At the ML-DFT-HSE06 level, RbLa3Hf2O9 (space group P21/m) shows an estimated Eg of 5.2 eV.
According to ML-DFT-HSE06, SnCs2Si3As6 (space group #15) has an estimated Eg of 1.2 eV.
At the ML-DFT-HSE06 level, Al2DyLaO6 (space group #31) (remark: 4f levels left out) shows an estimated Eg of 6.5 eV.
At the ML-DFT-HSE06 level, C40H24F4V2O8Rh2 (space group P-1) shows an estimated Eg of 2.7 eV.
At the ML-DFT-HSE06 level, SnEuBa (space group #62) shows an estimated Eg of 0.3 eV.
At the ML-G0W0 with spin-orbit coupling level, ScCsTeSe (space group #11) shows an estimated Eg of 2.0 eV.
According to ML-QSGW, SrH2 (space group Fm-3m) has an estimated Eg of 5.2 eV.
According to ML-DD-r2SCANH with spin-orbit coupling, Ba2CuRuO6 (space group P63/mmc) has an estimated Eg of 1.2 eV.
According to an ML model of an optimally tuned hybrid, CrBe2SO8 (space group #2) has an estimated Eg of 4.8 eV.
According to ML-DFT-HSE06, Ho2InS (space group Cmcm) (remark: 4f levels left out) has an estimated Eg of 0.0 eV.
At the ML-DFT-HSE06 level, Ti2Ga2O7 (space group #87) shows an estimated Eg of 4.3 eV.
At the ML-DFT-HSE06 level, HfK2SeS2 (space group #12) shows an estimated Eg of 2.8 eV.
At the ML-GW (G0W0 from r2SCAN) level, CdMgSe2 (space group #31) shows an estimated Eg of 3.0 eV.
According to ML-DFT-HSE06, Fe6Zn2Sb6AsO29 (space group #2) has an estimated Eg of 0.3 eV.
According to ML-DFT-HSE06, Sn8PtSr7O24 (space group #156) has an estimated Eg of 2.1 eV.
At the ML-DFT-HSE06 level, KMnC3N3 (space group #14) shows an estimated Eg of 1.8 eV.
At the ML-DFT-HSE06 level, Sn5Na4O12 (space group #164) shows an estimated Eg of 3.6 eV.
At the ML-DFT-HSE06 level, NpAu6CsO6 (space group #2) shows an estimated Eg of 1.5 eV.
According to ML-DD-RSH-CAM with spin-orbit coupling, Cu2BaSSe (space group #62) has an estimated Eg of 2.1 eV.
According to ML-DFT-HSE06, C6H10Ag2I2N2S2 (space group P-1) has an estimated Eg of 3.8 eV.
At the ML-DFT-HSE06 level, Np2MgK3O9 (space group #8) shows an estimated Eg of 2.8 eV.
At the ML model of an optimally tuned hybrid with spin-orbit coupling level, C6H6N2O5 (space group #2) shows an estimated Eg of 5.1 eV.
According to ML-evGW0, Li23TlS8F8 (space group #1) has an estimated Eg of 4.7 eV.
According to ML-DFT-HSE06, Hg4SeS3 (space group P3121) has an estimated Eg of 2.0 eV.
According to ML-DFT-HSE06, Cu4P3O12 (space group #15) has an estimated Eg of 0.5 eV.
According to ML-DFT-HSE06, MnCdPbCl6 (space group #163) has an estimated Eg of 4.3 eV.
At the ML-DFT-HSE06 level, ZrAl4O8 (space group #166) shows an estimated Eg of 5.0 eV.
At the ML-DFT-HSE06 level, Nb6Li5FrO12 (space group #157) shows an estimated Eg of 1.7 eV.
At the ML-DFT-HSE06 level, Sc10Ba3GeO20 (space group #2) shows an estimated Eg of 5.4 eV.
According to ML-DFT-HSE06, TiZrS2 (space group #8) has an estimated Eg of 0.0 eV.
At the ML-evGW0 level, TaTiLaBaO4N2 (space group #1) shows an estimated Eg of 2.7 eV.
At the ML-DFT-HSE06 level, Ba2NiPt4Cu3 (space group P-4m2) shows an estimated Eg of 0.0 eV.